Values estimated by a neural network (not calculations):

Calculations on TiNaKF$_{6}$ (P312) with ML-DFT (r2SCAN) yield an elastic constant C$_{11}$ of 51 GPa.
With ML-r2SCAN, of the electrons alone, at long wavelengths, we obtain for Y$_{3}$La$_{7}$Sr$_{3}$O$_{20}$ (C2/c) an optical anisotropy Δn of 0.051.
With ML-r2SCAN+U and HSE06, we obtain for RhCoAgF$_{6}$ (P312) a max. shear d coefficient of 4.0 pC/N.
Calculations on Zn$_{6}$Al$_{3}$Mg$_{2}$Sr (P4/nmm) with ML-DFT (r2SCAN) yield an imaginary part of the interband dielectric function at 0.5 eV of 93.
With ML-hybrid DFT (HSE06), we obtain for the (001) surface of LuFeO3 (Pnma) (from the bulk band edges) an electron affinity χ of 2.64 eV.
With ML-r2SCAN+rVV10, we obtain for Sr$_{3}$Sb$_{2}$P (P$\bar{6}$2m) (at a temperature of 300 K) an ω at 50% κ$_{ph}$ accumulation of 40.7 cm^-1.
Calculations on Pt$_{4}$S (P$\bar{4}$2$_{1}$c) with ML-DFT (r2SCAN) yield an elastic constant C$_{13}$ of 172 GPa.
Calculations on tetragonal HfGeO$_{4}$(001) covered by orthorhombic KNbO$_{3}$(100) with ML-r2SCAN+rVV10 yield an interfacial dipole shift of -2.77 eV.
Calculations on Al$_{2}$Ta$_{3}$Rb$_{3}$B$_{6}$O$_{21}$ (C2/c) with ML-DFT (r2SCAN) yield a zero-point energy correction of 95 meV atom⁻¹.
With ML-DFT (r2SCAN), we obtain for ZnTm$_{2}$BaO$_{5}$ (Pnma) a frequency of the strongest IR mode of 256 cm^-1.
With ML-r2SCAN+rVV10, we obtain for Ga4GeSb2S (I-42m) an E$_{form}$ (SOC) of -0.23 eV/atom.
With ML-r2SCAN+rVV10, we obtain for tetragonal InGaSb$_{2}$(100) [zincblende (110)] covered by orthorhombic GeSe(001) a shortest nearest-neighbour distance across the interface of 2.67 Å.